Estimated by a model fitted to DFT

- Pbcn W₂C(010) with a P4/mmm MnIr(112) overlayer: ML-predicted r2SCAN+rVV10 ideal work of separation 4.6 J/m^2